Neural-network predictions for real and hypothetical materials (not simulated directly)

1. Sc5C2O3 in #12, neutral O vacancy (V_O), O-rich: ML-r2SCAN defect formation energy 6.6 eV
2. ZrSi2(010) on top of HgCdTe2(001) [zincblende (100)]: ML-r2SCAN+rVV10 with HSE06 band edges (remark: this method failed a lab check) electron barrier height -0.4 eV
3. interface between Si0.7Al0.3O1.85 and Si: ML-r2SCAN with hybrid band edges (remark: a learned potential made the glass; this method failed a lab check) conduction band offset (CBO, Si0.7Al0.3O1.85 relative to Si) 2.7 eV
4. bilayer TaHfSe3: ML-r2SCAN+rVV10 (remark: this method failed a lab check) work of separation W_sep 0.35 J/m²
5. interface between Si0.7Sc0.3O1.85 and InGaAs2: ML-r2SCAN with hybrid band edges (remark: a learned potential made the glass; this method failed a lab check) conduction band offset (CBO, Si0.7Sc0.3O1.85 relative to InGaAs2) 4.1 eV
6. Al2GaN3 in #44, (100) facet, from the bulk band edges: ML-r2SCAN ionization potential (IP) 6.2 eV
7. Rh5PdIn2AlMn3 in #7: ML-r2SCAN modulus of elasticity in shear 72 GPa
8. Rh3Cr–ZrO2 interface: ML-r2SCAN (remark: a learned potential made the glass; this method failed a lab check) eWF 4.6 eV
9. glassy SiC2N (density 2.934 g/cm³): ML-r2SCAN+rVV10 (remark: a learned potential made the glass) E 305 GPa
10. TiVTePbO8 in #1, (11-1) facet, from the bulk band edges: ML-r2SCAN ionization potential (IP) 6.3 eV
11. GaNb3 in #223: ML-r2SCAN formation energy from the elements -0.2 eV atom⁻¹
12. glassy Si34.1Ca6.5O28.5N30.9: ML-r2SCAN+rVV10 (remark: a learned potential made the glass) E 140 GPa
13. BaTl2O4 in #87, at 300 K: ML-r2SCAN κL (isotopically pure) 2.8 W/m-K
14. Sr16YTi7W8O48 in P-1: ML-r2SCAN+U estimated bandgap 0.5 eV
15. Pd3Ni3Al9TaY12 in #123: ML-r2SCAN incompressibility 82 GPa
16. Au(111) on top of ilmenite-type CaSnO3(01-12), lattice match 2: ML-r2SCAN+rVV10 with HSE06 band edges (remark: this method failed a lab check) electron barrier height 2.0 eV
17. Sn2TiO6 in #60: ML-r2SCANh formation energy from the elements -2.3 eV atom⁻¹
18. AgAcSe2 in #113: ML-HSE06 ε∞ 6.8
19. β-AlGaO3/β-AlGa0.75In0.25O3 on β-Ga2O3(−201): an ML model of a dielectric-dependent hybrid + SOC (remark: this method failed a lab check) barrier height for holes going from β-AlGaO3 to β-AlIn0.25Ga0.75O3 -0.1 eV
20. RuMgCr4 in F-43m: ML-r2SCAN free-carrier plasma frequency 3.3 eV
21. Rh2Sn/AlN(10-10) Schottky contact: ML-r2SCAN with HSE06 band edges (remark: this method failed a lab check) electron barrier height 3.2 eV
22. amorphous Si53Y29Zr18 oxide: ML-r2SCAN+rVV10 (remark: a learned potential made the glass) E 91 GPa
23. glassy (Sn0.87Si0.13)O2: ML-r2SCAN+rVV10 (remark: a learned potential made the glass) E 115 GPa
24. NbB2/AlN(000-1) Schottky contact: ML-r2SCAN interfacial energy 1.8 J/m²